Machine-learning estimates for possibly hypothetical materials:

amorphous 29.2In$_2$O$_3$–24.6Al$_2$O$_3$–46.2ZnO (mol%) was studied in ML-r2SCAN+rVV10 (remark: a learned potential made the glass), where its volumetric mass density equals 5.37 g/cm^3.
Within ML-r2SCAN+rVV10, amorphous In7Sb7Ge2Se84 (remark: a learned potential made the glass) is found to have a volumetric mass density of 4.64 g/cm^3.
amorphous 49.3Ta$_2$O$_5$–35.8ZrO$_2$–14.9SiO$_2$ (mol%) was studied in ML-r2SCAN+rVV10 (remark: a learned potential made the glass), where its volumetric mass density equals 6.63 g/cm^3.
amorphous 58HfO$_2$–18.3La$_2$O$_3$–23.7ZrO$_2$ (mol%) was studied in ML-r2SCAN+rVV10 (remark: a learned potential made the glass), where its volumetric mass density equals 7.58 g/cm^3.
Within ML-r2SCAN+rVV10, amorphous Ge$_{38}$Te$_{44}$Cu$_{18}$ (remark: a learned potential made the glass) is found to have a volumetric mass density of 5.68 g/cm^3.
Within ML-DFT-r2SCAN, amorphous Fe$_{47}$H$_{41}$Y$_{12}$ (remark: a learned potential made the glass) is found to have a volumetric mass density of 5.98 g/cm^3.
amorphous 50.8Ga$_2$O$_3$–41.3MgO–7.9P$_2$O$_5$ (mol%) was studied in ML-r2SCAN+rVV10 (remark: a learned potential made the glass), where its volumetric mass density equals 4.37 g/cm^3.
Within ML-r2SCAN+rVV10, amorphous 54.6HfO$_2$–36.1SiO$_2$–5.5Ta$_2$O$_5$–3.8Nb$_2$O$_5$ (mol%) (remark: a learned potential made the glass) is found to have a volumetric mass density of 6.34 g/cm^3.
Within ML-r2SCAN+rVV10, amorphous Si70Al19Ca11 oxide (remark: a learned potential made the glass) is found to have a volumetric mass density of 2.44 g/cm^3.
amorphous 50HfO$_2$–31ZrO$_2$–19TiO$_2$ (mol%) was studied in ML-r2SCAN+rVV10 (remark: a learned potential made the glass), where its volumetric mass density equals 7.28 g/cm^3.
amorphous Si$_{30}$Ge$_5$Te$_{65}$ was studied in ML-r2SCAN+rVV10 (remark: a learned potential made the glass), where its volumetric mass density equals 4.43 g/cm^3.
amorphous Sb61Te39 was studied in ML-r2SCAN+rVV10 (remark: a learned potential made the glass), where its volumetric mass density equals 6.03 g/cm^3.
amorphous 54P$_2$O$_5$–38Ta$_2$O$_5$–8Al$_2$O$_3$ (mol%) was studied in ML-r2SCAN+rVV10 (remark: a learned potential made the glass), where its volumetric mass density equals 4.45 g/cm^3.
amorphous 70.9La$_2$O$_3$–29.1SiO$_2$ (mol%) was studied in ML-r2SCAN+rVV10 (remark: a learned potential made the glass), where its volumetric mass density equals 5.82 g/cm^3.
amorphous Sn46Si32W22 oxide was studied in ML-r2SCAN+rVV10 (remark: a learned potential made the glass), where its volumetric mass density equals 4.98 g/cm^3.
Within ML-r2SCAN+rVV10, amorphous B$_{0.52}$Si$_{0.48}$O$_{0.551}$N$_{0.793}$ (remark: a learned potential made the glass) is found to have a volumetric mass density of 2.37 g/cm^3.
amorphous Mo63Zr37 oxide was studied in ML-r2SCAN+rVV10 (remark: a learned potential made the glass), where its volumetric mass density equals 4.96 g/cm^3.
Within ML-r2SCAN+rVV10, amorphous 62.6Al$_2$O$_3$–37.4HfO$_2$ (mol%) (remark: a learned potential made the glass) is found to have a volumetric mass density of 5.03 g/cm^3.
Within ML-r2SCAN+rVV10, amorphous Hf90Al5Zr5 oxide (remark: a learned potential made the glass) is found to have a volumetric mass density of 9.10 g/cm^3.
Within ML-r2SCAN+rVV10, amorphous 51.1HfO$_2$–28.3ZrO$_2$–8.7Al$_2$O$_3$–12SiO$_2$ (mol%) (remark: a learned potential made the glass) is found to have a volumetric mass density of 6.82 g/cm^3.
Within ML-r2SCAN+rVV10, amorphous Si$_{0.48}$Ba$_{0.18}$Al$_{0.17}$Sr$_{0.17}$O$_{0.626}$N$_{0.626}$ (remark: a learned potential made the glass) is found to have a volumetric mass density of 3.85 g/cm^3.
amorphous Co$_{51}$P$_{40}$C$_9$ was studied in ML-DFT-r2SCAN (remark: a learned potential made the glass), where its volumetric mass density equals 6.32 g/cm^3.
Within ML-r2SCAN+rVV10, amorphous 76La$_2$O$_3$–24Ga$_2$O$_3$ (mol%) (remark: a learned potential made the glass) is found to have a volumetric mass density of 6.01 g/cm^3.
Within ML-r2SCAN+rVV10, amorphous Zn62Ga28In10 oxide (remark: a learned potential made the glass) is found to have a volumetric mass density of 5.58 g/cm^3.